Estimated by a model fitted to DFT

NiGe(001) [Pnma]/TiSi2(021) [Cmcm] | estimated r²SCAN+rVV10 | W_sep 2.7 J/m^2
Rh(110) [Fm-3m]/Pt(111) [Fm-3m] | estimated r²SCAN+rVV10 | W_sep 4.19 J/m^2
LaBi(100) [Fm-3m]/Cu(111) [Fm-3m] | estimated r²SCAN+rVV10 | W_sep 1.68 J/m^2
Ti3SiC2(0001) [P63/mmc]/NbIr3(111) [Pm-3m] | estimated r²SCAN+rVV10 | W_sep 5.1 J/m^2
Rh(001) bonded to HfSiO4(100) | estimated r²SCAN+rVV10 (remark: this method failed a lab check: a work of adhesion's change between two substrates) | W_sep 1.25 J/m^2
HoTl(100) [Pm-3m]/Al2O3(100) [C2/m] | estimated r²SCAN+rVV10 (remark: this method failed a lab check: work of separation) | W_sep 1.18 J/m^2
P6/mmm NbAu2(11-20) on P4/mmm CuAu(110) | estimated r²SCAN+rVV10 | W_sep 3.36 J/m^2
InBi(001) [P4/nmm]/C(110) [Fd-3m] | estimated r²SCAN+rVV10 (remark: this method failed a lab check: work of separation) | W_sep 1.52 J/m^2